# Properties predicted by machine learning for known or invented materials (not simulated directly)

TaNi₆Be in Fm3̄m, cubic | ML-r2SCAN | estimated band gap 0.00 eV